Calculated results with some random noise added

monoclinic HfO2, nearest-neighbor In(Hf)–Sc(Hf) pair; approximate HSE06; (0/−) charge transition level above the VBM 0.94 eV